Estimated by a model fitted to DFT

The Cr interstitial directly beside the Te_Si substitutional defect in diamond cubic Si (space group Fd-3m) was studied in ML-predicted HSE06, where its binding energy (positive if they attract) (Te_Si(0) + Cr_i(+1) → Te_Si–Cr_i(+1)) equals 0.71 eV. Interstitial Cr beside N in place of one B atom in bulk hexagonal BN was studied in surrogate HSE06, where its fixed-charge binding energy (q = 0) equals 3.71 eV.